1. ZnSnO$_{3}$ in P2$_{1}$/c: ML-r2SCAN+U predicted band gap 1.98 eV